Wherever a method is named below, the value is a machine-learned estimate of what it would give, not a calculation or measurement. Some random noise has been added.

Evaluating the segregation energy (best interface site versus semiconductor bulk, negative values favour pile-up) for In on a host lattice site sitting between the W film and the Si(110) surface (remark: an idealized interface) with ML-predicted r2SCAN gives -1.77 eV.
Question: For an extra Zn atom between lattice sites at the La/Si(001) interface (remark: an idealized interface), what is the segregation energy (energy change on moving the dopant from inside the semiconductor to its most stable interface site) in ML-predicted r2SCAN? Answer: -2.15 eV.
This section concerns one Bi atom in place of a host Ge atom paired with the Na_i defect at nearest-neighbour distance in SiGe, ordered as zinc blende (the real alloy is random) (remark: all defects neutral), whose defect-defect binding energy in ML-predicted HSE06 is 0.31 eV.
Within the ML-predicted r2SCAN approximation, the segregation energy (negative when the best interface site is more stable than a site inside the semiconductor) for an interstitial Na atom sitting between the amorphous Al2O3 film and the Si3Ge(001) surface (remark: an idealized interface; a learned potential made the glass) takes the value -4.3 eV.
Q: What is the ML-predicted r2SCAN+rVV10 relaxed work of separation for Mo2C(111) (ζ-Fe2N structure) coated with Re(0001), with 8.2e14 atoms/cm² of Cl at the boundary (remark: this method has passed no lab check, and failed one on pairs that react)? A: 0.63 J/m².
ML-predicted HSE06 predicts the interstitial-to-cluster binding energy for interstitial Al bound to a monovacancy with three Mg substituted in its first shell in Si (remark: all defects neutral) to be 3.2 eV.
Using ML-predicted r2SCAN, we find that the segregation energy (minimum dopant energy over interface sites minus its energy within the semiconductor) for Ge on a host lattice site located at the Si(110)/SrGe boundary (remark: an idealized interface) is about 0.0 eV.
Entry for Be substituting for Si at the SiGe(001) face beneath a layer of HfSi2 (remark: an idealized interface): ML-predicted r2SCAN interface segregation energy (referenced to the dopant inside the semiconductor, negative if the best interface site attracts it) = -1.0 eV.
Our ML-predicted HSE06 estimate of the pair binding energy for the first-neighbour pair formed by Hf substituting for Zr and the Ti interstitial in zircon, ZrSiO4 (remark: all defects neutral) is 0.68 eV.
Our ML-predicted HSE06 estimate of the pair binding energy (neutral charge states, negative if unbound) for substitutional H on the Si site and the Ni_i defect in adjacent positions in the Si (Fd-3m) lattice is about 3.0 eV.
Estimated binding energy for Ca occupying one Ge site with an extra Nb atom between lattice sites as its nearest neighbour in SiGe, ordered as zinc blende (the real alloy is random) (remark: all defects neutral) (ML-predicted HSE06): 2.3 eV.
For the first-neighbour pair formed by the Fe interstitial and a single Au interstitial in SiGe, the ML-predicted HSE06 binding energy (energy released when two neutral defects form a neutral pair) is about 0.95 eV.
Within ML-predicted r2SCAN, the energy of segregation (dopant at the optimal interface site minus dopant in the semiconductor) for substitutional Al at the plane of contact between amorphous Lu0.8Ti0.2O1.6 and Si(001) (remark: an idealized interface; a learned potential made the glass) comes to -1.14 eV.
When the Fe interstitial at the buried interface of PtSn-covered Si(110) (remark: an idealized interface) is treated with ML-predicted r2SCAN, the segregation energy (dopant energy at the best interface site minus that inside the semiconductor) is -1.88 eV.
